crystal; symmetry; case; method; remark; result
CdAl2Se4; I-4; neutral Se vacancy, Se-rich; ML-r2SCAN+rVV10; -; formation energy 3.3 eV
monoclinic AuNi₂AgO₄; C2/m, monoclinic; -; ML-HSE06; -; formation energy -0.7 eV/atom
amorphous Mo₄₆Sb₁₃Te₄₁; -; -; ML-r2SCAN; a learned potential made the glass; static dielectric constant 21
tetragonal CrMgCa₂N₄; I-4, tetragonal; temperature: 300; ML-r2SCAN; -; mean lattice thermal conductivity with one isotope of each element at 300 K by the Boltzmann equation in r2SCAN 6 W/(m K)
rhombohedral Fe₂AuHf₄N; R-3m, rhombohedral; neutral nitrogen-site vacancy, N-rich growth conditions; ML-r2SCAN; -; formation energy 3.9 eV
BFeZnN; P4/nmm; -; ML-r2SCAN; -; estimated band gap 0.0 eV
monoclinic EuOHBr; C2/m, monoclinic; -; ML-r2SCAN; -; mean electron effective mass 0.4 m_e
monoclinic BiNa₂SbTe₄; P2/m, monoclinic; -; ML-r2SCAN+rVV10; -; formation energy -0.6 eV/atom
β-(AlₓGa₁₋ₓ)₂O₃ (x = 0.25)/β-Al₀.₂₅In₀.₂₅Ga₁.₅O₃ heterostructure (substrate: β-Al₀.₅Ga₁.₅O₃(010)); -; -; an ML model of a dielectric-dependent hybrid + SOC; this method failed a lab check; hole barrier from the first layer into the second 0.0 eV
Ca6Ti4Al5Pd3Pt2; R-3m; -; ML-r2SCAN; -; plasma frequency 1.7 eV
cubic BeRbF₃; Pm-3m, cubic; -; ML-r2SCAN; -; formation energy -3.3 eV/atom
film of a-La₀.₆Ca₀.₄O₁.₁₁N₀.₁₂ on monolayer MoSe₂; -; -; ML-r2SCAN with hybrid band edges; "a learned potential made the glass; this method failed a lab check"; electron barrier 2.5 eV